Rough figures, taken from calculations and perturbed at random.

The electron Schottky barrier for the NbAu₂/AlN(0001̄) interface (remark: this method failed its lab check), according to approximate r2SCAN with HSE06 band edges, is about 2.1 eV.
With the approximate r2SCAN meta-GGA functional, the complex binding energy (isolated defects minus complex) for (P_Te–V_Te)⁺ formed from P_Te⁻ + V_Te²⁺ for a phosphorus–vacancy defect pair (PTe–VTe) in ZnTe (zinc telluride) (remark: P_Te–v_Te can rearrange into a lower defect; v_Te can rearrange into a lower defect) works out to about 0.40 eV.
The entry for Y migration by the vacancy mechanism in GaN (P63mc, wurtzite, on Ga's site, paired with a vacancy of Ga, charge -3) records the approximate r2SCAN meta-GGA upper bound on the 3D migration barrier as 3.02 eV.
Our approximate r2SCAN meta-GGA estimate of the (0/+) donor level above the valence band for Cl on S's site next to Cl on S's site in 2H-MoS2 (P63/mmc) is about 0.8 eV.
As for the V₃Ge/CdTe(001) interface (remark: this method failed its lab check), the electron Schottky barrier with approximate r2SCAN with HSE06 band edges comes out at about 0.8 eV.
Approximate r2SCAN meta-GGA | crystalline Nb3TiC4 on amorphous Al2O3 with 4.5 O/nm² between them (remark: a learned potential made the glass) | W_sep (unrelaxed) | about 1.79 J/m²
The approximate r2SCAN (Ansatz, on VASP's structure) result for the change in electron Schottky barrier height of Ga for Si in plane 2 (site 3, with 4 Si as neighbours) at a contact of amorphous Zr0.50Si0.50 on Si, sample 1 is about 0.34 eV.
With exchange and correlation described by approximate HSE06 hybrid DFT, the metastable (3+/4+) transition level below the conduction band for a silicon–oxygen defect pair (Si_C–Oᵢ) in 4H-silicon carbide (remark: the host may rearrange around Si_C–O_i(+4); Si_C–O_i(+4) may not be converged) is 2.3 eV.
